Estimates for ideal, clean interfaces

formula & method & remark & work of interfacial separation [J/m²] \\
\hline
cubic CaTe(100) with a hexagonal TaSi$_{2}$(10$\bar{1}$0) overlayer & surrogate r2SCAN+rVV10 & this method failed a lab check: work of separation & 1.04 \\
hexagonal Er(10$\bar{1}$1) with a hexagonal Ti$_{2}$GaN(0001) overlayer & surrogate r2SCAN+rVV10 & - & 3.25 \\